ML estimates for known or invented materials.

At the ML-r2SCAN+rVV10 level, FPt2Se3 (P21/m) shows a plasma frequency of 2.6 eV.
According to ML-r²SCAN, YZnGaN (P4/nmm, #129) has a plasma frequency of 5.1 eV.
According to ML-r²SCAN, Tb₂Zr₉Al₄Fe₂₄ (R3̄c, #167) has a plasma frequency of 2.1 eV.
According to ML-r2SCAN+rVV10, Ca₈Sb₅S (C2/m, #12) has a plasma frequency of 1.5 eV.
At the ML-r²SCAN level, Ba6La9Zn5Cu5 (P2/m) shows a plasma frequency of 1.7 eV.
According to ML-r2SCAN+rVV10, Ta₆W₅Os (Immm, #71) has a plasma frequency of 6.1 eV.
According to ML-r²SCAN, Lu₂InC (P6₃/mmc, #194) has a plasma frequency of 4.0 eV.
According to ML-r2SCAN+U, Mo₂Te₅ (Cmmm, #65) has a plasma frequency of 1.8 eV.